Within ML-r²SCAN+U, Ra$_3$Mn$_2$O$_7$ in I4/mmm, #139 (temperature: 300 K) is found to have a k$_L$ (no isotope scattering) of 4.8 W m-1 K-1.
Within ML-r2SCAN, MgIn$_2$B$_{10}$O$_{19}$ in C2, #5 (temperature: 300 K) is found to have a k$_L$ (no isotope scattering) of 8.2 W m-1 K-1.
Gd3YGe8Au4O28 in Cmme (at 300 K) was studied in ML-r²SCAN+U, where its k$_L$ (no isotope scattering) equals 4.3 W m-1 K-1.
Within ML-r2SCAN, FrCaH3 in Pm-3m (at 300 K) is found to have a k$_L$ (no isotope scattering) of 5.3 W m-1 K-1.
β-NaFeO2-type LiInSe$_2$ was studied in ML-r2SCAN, where its average lattice thermal conductivity κ$_L$ at 300 K without isotope scattering (Boltzmann transport equation, r2SCAN) equals 5.1 W m-1 K-1.
KPrHgSe$_3$ in P$\bar{1}$, #2 (temperature: 300 K) was studied in ML-r²SCAN+rVV10, where its k$_L$ (no isotope scattering) equals 0.72 W m-1 K-1.
Within ML-r2SCAN, ZnMnIr$_4$Se$_8$ in F$\bar{4}$3m, #216 (temperature: 300 K) is found to have a k$_L$ (no isotope scattering) of 13.8 W m-1 K-1.
Within ML-r2SCAN, AcVO$_4$ in I4$_1$/a, #88 (temperature: 300 K) is found to have a k$_L$ (no isotope scattering) of 4.6 W m-1 K-1.
Within ML-r2SCAN, KMgH$_3$ in P6$_3$/mmc, #194 (temperature: 300) is found to have an average lattice thermal conductivity κ$_L$ at 300 K without isotope scattering (Boltzmann transport equation, r2SCAN) of 9.3 W m-1 K-1.
ThSe$_2$I$_2$ in C2/m, #12 (temperature: 300 K) was studied in ML-r²SCAN+rVV10, where its k$_L$ (no isotope scattering) equals 0.98 W m-1 K-1.
KCuAsO$_4$ in I$\bar{4}$, #82 (temperature: 300) was studied in ML-r²SCAN+rVV10, where its average lattice thermal conductivity κ$_L$ at 300 K without isotope scattering (Boltzmann transport equation, r2SCAN) equals 2.00 W m-1 K-1.
Ca$_2$InVO$_6$ in P2$_1$/c, #14 (temperature: 300 K) was studied in ML-r2SCAN, where its k$_L$ (no isotope scattering) equals 3.23 W m-1 K-1.
Be$_4$ZrN$_4$ in I422, #97 (temperature: 300 K) was studied in ML-r2SCAN, where its k$_L$ (no isotope scattering) equals 13.5 W m-1 K-1.
Sr4V2Se9 in P-3m1 (at 300 K) was studied in ML-r2SCAN, where its k$_L$ (no isotope scattering) equals 0.53 W m-1 K-1.
BaGa(BO$_3$)F$_2$ in P$\bar{6}$2c, #190 was studied in ML-r2SCAN, where its average lattice thermal conductivity κ$_L$ at 300 K without isotope scattering (Boltzmann transport equation, r2SCAN) equals 2.46 W m-1 K-1.
Within ML-r2SCAN, ReFe$_{15}$P$_{64}$ in C2, #5 is found to have an average lattice thermal conductivity κ$_L$ at 300 K without isotope scattering (Boltzmann transport equation, r2SCAN) of 23.1 W m-1 K-1.